formula & symmetry & method & predicted band gap E_g [eV] \\
\hline
Sr4Ag & I4/m & ML-r²SCAN & 0.00 \\
Mn3AlGaNi8Pd3 & Fmmm & ML-r²SCAN & 0.00 \\
In2SbP & I-42d & ML-r²SCAN+rVV10 & 0.48 \\
C6H8O4Zn & I-42d & ML-r²SCAN & 5.38 \\